Estimates, from a fitted model

Columns: ML-estimated Debye θ [K]; ML-estimated Youngs modulus [GPa]; ML-estimated formation enthalpy per atom [eV/atom]; ML-estimated coefficient of thermal conductivity [W/(m K)]; ML-estimated highest phonon frequency [meV]
Te₀.₉₅O₀.₀₅ 150, 40.2, -0.06, 1.27, 30
F-43m Mn2CuPS4 280, 56, -0.68, 2.09, 58
Sn₂Te₆Zn₃ 180, 41.2, -0.40, 1.47, 24
Fe₂CdC 380, 172, 0.13, 11.1, 82
K₂GdO₃ 310, 68, -2.4, 3.35, 63
Ge₉H₉NO₃ 250, 29.2, -0.34, 2.07, 250
NbBiSe₂ 170, 63, -0.75, 5.1, 33
NiTa3Se6 230, 101, -0.9, 2.17, 34
Al₄₁Mo₈ (R3̄, rhombohedral) 600, 230, -0.24, 33.4, 50
SrCr₁.₉₅Fe₀.₀₅As₂ 260, 75, -0.61, 13.7, 34
PdIn₂P₂ (P6₃/mmc, hexagonal) 250, 86, -0.40, 15.8, 40
K3Zr8Cu3Te13 200, 59, -1.0, 2.80, 29
MgPdSe2 230, 58, -0.8, 2.74, 34
CsCo2As2 250, 77, -0.41, 9.5, 38
CaP₁₂Ru₄ 580, 236, -0.63, 7.5, 62
LaAgBiO0.97F0.03 210, 76, -1.7, 1.71, 42